To the reader: each result here is what a machine-learned model estimates the named functional would give, not a calculation or measurement. Some random noise has been added.

The value we adopt for the ML-predicted r2SCAN+rVV10 relaxed interfacial work of separation of the Tl(0001)-on-Fe2P-type Pd2Si(0001) interface carrying C at an areal density of 13.1 nm^-2 (remark: this method has passed no lab check, and failed one on pairs that react) is 1.0 J/m2.
The short answer is that the ML-predicted r2SCAN+rVV10 relaxed work of separation (impurity left on the energetically preferred surface) for the Au(001)/anti-CdI2-type Nb2C(01-12) boundary decorated with 1.1e15 atoms/cm² of Al (remark: this method has passed no lab check, and failed one on pairs that react) is 3.7 J/m².
Based on ML-predicted r2SCAN, the work of separation after relaxation for Rh(001) bonded to O-ended delafossite-type PdCoO2(0001) with 1.3e15 atoms/cm² of Ti in between (remark: not checked against measurements) is estimated at about 5.81 J/m2.
The table lists the ML-predicted r2SCAN relaxed separation energy per unit area for N-ended tungsten carbide-type TaN(0001) covered first with C at an areal density of 3.0 nm^-2 and then with In(101) (remark: not checked against measurements) as 1.55 J/m².
Entry for a substitutional Ge atom where Cu meets Si(001) (remark: an idealized interface): ML-predicted r2SCAN interfacial segregation energy = 0.0 eV.
